Compound; Symmetry; Case; Theory; Remark; Result
RuS2; Pa-3; S vacancy defect; ML-r²SCAN with HSE06 band edges; further charges may be stable; (+/0) defect level above the top of the valence band 0.77 eV
PdZnTi2O6; P42mc; -; ML-r²SCANh; -; static dielectric constant 46.4
Ge/InxGa1−xAs (x = 0.3125), coherently strained to (001)-oriented Si0.34375Ge0.65625; -; -; ML-HSE06 + spin-orbit coupling; this method failed a lab check; barrier height for electrons going from Ge to In0.3125Ga0.6875As -0.31 eV
Ca3MnO4; Pmmm; -; ML-r²SCAN+U+rVV10; -; compression modulus 131 GPa
amorphous Si0.67Ge0.27Ca0.06O1.94; -; -; ML-DFT (r2SCAN); a learned potential made the glass; static dielectric constant 4.85
La4Bi3SbSe12; P2_1/c; Vac_Se migration, path: the easiest; ML-r²SCAN+rVV10 on a learned potential's paths; -; migration energy ΔEm 0.94 eV
La4Sn2Bi; I-42d; -; ML-DFT (r2SCAN); -; predicted band-gap energy 0.00 eV
Os(0001)–MoB2(10−14) interface; -; -; ML-r²SCAN+rVV10; this method failed a lab check; reversible work per unit area to separate the interface into two free surfaces 4.35 J m-2